{"compound": "Na2MgTe", "space_group": "Fm-3m", "method": "ML-HSE06", "estimated band gap [eV]": 0.00}
{"compound": "Co1 Si6 Sr4 Zn2", "space_group": "P-6m2, no. 187", "method": "ML-HSE06", "estimated band gap [eV]": 0.00}
{"compound": "Br1 H1 Mn2 Te1", "space_group": "I4mm, no. 107", "method": "ML-HSE06", "estimated band gap [eV]": 2.30}
{"compound": "I1 Pb1 Te4 Tl3 Zr1", "space_group": "P41, no. 76", "method": "ML-HSE06", "estimated band gap [eV]": 1.28}
{"compound": "Ga1 O6 Pt1 Sn1", "space_group": "P42nm, no. 102", "method": "ML-HSE06", "estimated band gap [eV]": 0.36}
{"compound": "Hf12Te2Se4S9", "space_group": "C2/m", "method": "ML-HSE06", "estimated band gap [eV]": 0.00}
{"compound": "Am1 Ge1 O4", "space_group": "I41/amd, no. 141", "method": "ML-HSE06", "estimated band gap [eV]": 2.11}
{"compound": "Ba6 Nb1 O18 Ru3 Ta2", "space_group": "I-42m, no. 121", "method": "ML-HSE06", "estimated band gap [eV]": 0.33}
{"compound": "AmSI", "space_group": "R-3m", "method": "ML-HSE06", "estimated band gap [eV]": 1.33}
{"compound": "I3 Na4 Sb1 Se2 Tl2", "space_group": "P-4m2, no. 115", "method": "ML-HSE06", "estimated band gap [eV]": 1.36}
{"compound": "Ca3GaAs3", "space_group": "Cmce", "method": "ML-HSE06", "estimated band gap [eV]": 1.16}
{"compound": "Ca1 La4 O5 Se5 Zr1", "space_group": "I-4, no. 82", "method": "ML-HSE06", "estimated band gap [eV]": 0.86}
{"compound": "Al2 Ga4 S3 Te3", "space_group": "Pm, no. 6", "method": "ML-HSE06", "estimated band gap [eV]": 1.70}
{"compound": "C2 Sc1", "space_group": "P42/mnm, no. 136", "method": "ML-DD-RSH-CAM", "estimated band gap [eV]": 1.05}
{"compound": "Ba1 La2 O7 Te1", "space_group": "P21/c, no. 14", "method": "ML-HSE06", "estimated band gap [eV]": 4.82}
{"compound": "K1 Mg2 P2 Rb1", "space_group": "P4mm, no. 99", "method": "ML-HSE06", "estimated band gap [eV]": 2.28}